Estimated by a model fitted to DFT

compound & symmetry & case & method & migration barrier [eV] \\
\hline
zinc monoxide (ZnO) & - & Ru(i) diffusion, +1 charge state & ML-HSE06 hybrid DFT & 0.85 \\
fluorite-type nickel disilicide & Fm-3m, #225 & diffusion of the Cd(Ni)-V(Ni) complex & estimated r2SCAN meta-GGA & 3.39 \\
GaP & F-43m & As migration by the interstitial mechanism, zinc-blende, charge -1 & ML-predicted r2SCAN meta-GGA & 0.84 \\
ordered zinc blende SiGe & F-43m, #216 & Sn(i) diffusion, -1 charge state & ML-r2SCAN meta-GGA & 0.95 \\
rutile germanium oxide & P42/mnm, #136 & diffusion of the Se(O)-V(O) complex, +2 charge state & ML-estimated r2SCAN meta-GGA & 2.8 \\
rhombohedral lanthanum aluminum oxide & R-3c, #167 & Be(i) diffusion, +2 charge state & estimated r2SCAN meta-GGA & 1.34 \\
orthorhombic disilicon dinitride oxide & Cmc21, #36 & C(i) diffusion, neutral & estimated HSE06 hybrid DFT & 1.95 \\
zinc blende ZnS & F-43m, #216 & diffusion of the As(S)-V(S) complex, -1 charge state & ML-HSE06 hybrid DFT & 2.76 \\